Estimates, from a fitted model

For each compound: ML-estimated thermal conductivity κ [W/mK]; ML-estimated Young's modulus [GPa]; ML-estimated formation enthalpy [eV/atom]; ML-estimated highest phonon frequency [cm⁻¹]
CdSiPSb | 4.80, 80, -0.12, 440
Dy<sub>4</sub>Te<sub>3</sub>Se<sub>4</sub> | 1.63, 62, -1.8, 200
Ba<sub>3</sub>Ir<sub>2</sub>O<sub>7</sub> | 2.26, 120, -2.1, 650
K3GaTe3 | 0.81, 19, -1.0, 220
MgAgBi (F-43m, cubic) | 14.9, 54, -0.18, 170
ZnSiS<sub>3</sub> | 2.25, 54, -0.9, 590
Cu<sub>3</sub>NbS<sub>3.7</sub>O<sub>0.3</sub> | 3.01, 63, -0.73, 500
Tm<sub>3</sub>Al<sub>5</sub>ZnO<sub>13</sub> | 4.08, 250, -3.5, 840
B<sub>9</sub>H<sub>13</sub>ClN | 2.65, 19, -0.25, 3000
Cs<sub>3</sub>La<sub>2</sub>F<sub>6</sub>Cl<sub>3</sub> | 1.19, 36, -3.5, 390
Cd<sub>0.9672</sub>Bi<sub>0.025</sub>In<sub>0.0166</sub>Se<sub>0.9912</sub> | 3.67, 41, -0.69, 190
Ti2Se1.9Sm0.1As | 3.90, 90, -1.2, 320
ordered Cs<sub>0.5</sub>Rb<sub>1.5</sub>Se (C2/m, monoclinic) | 0.98, 16, -1.3, 110
Te<sub>0.99</sub>O<sub>0.01</sub> | 1.75, 42, -0.03, 170
Mg<sub>3</sub>Sn<sub>2</sub>Te<sub>6</sub> (P-31c, trigonal) | 0.97, 41, -0.66, 240
NaPb<sub>2</sub>O<sub>5</sub> | 3.12, 100, -1.1, 630
SiPt2Pb2Se6 | 0.93, 39, -0.46, 420
Zr<sub>0.336</sub>Ti<sub>0.784</sub>Ir<sub>0.98</sub>As<sub>0.9</sub> | 5.00, 200, -0.9, 290
RhHf<sub>2</sub>S<sub>4</sub> | 2.48, 110, -1.5, 370
Cm Sr4GdB3O10 | 1.54, 100, -3.3, 1300
P-3m1 Cs3Au2I6Cl3 | 0.377, 15, -1.0, 260
TbVRhO<sub>3</sub> | 3.48, 190, -2.6, 600
R-3m Bi2S2Se | 1.13, 56, -0.32, 230
Ge0.48Sn0.52Bi6Te10 | 0.82, 47, -0.20, 150
Cs2GeS3 | 0.79, 18, -1.2, 440
RhHCuPbO<sub>5</sub> | 2.47, 100, -0.9, 1400
TiIn<sub>2</sub>S<sub>4</sub> | 0.97, 51, -1.0, 380
Zr<sub>0.74</sub>Ti<sub>0.26</sub>CoSb | 11.8, 200, -0.75, 270
K2MnGa2S5 | 1.75, 37, -1.2, 410
R-3 CsSiTe3 | 0.64, 16, -0.60, 440
RbCdHfF<sub>7</sub> | 1.16, 55, -3.4, 610
K2CoAs2 | 1.65, 34, -0.46, 340